* scandium zirconium oxide glass (Sc0.51Zr0.49O1.745): ML-r2SCAN+rVV10 (remark: a learned potential made the glass) formation energy -3.7 eV/atom
* amorphous Zr40N33Si27 at 3.053 g/cm³: ML-r2SCAN+rVV10 (remark: a learned potential made the glass) formation energy -1.0 eV/atom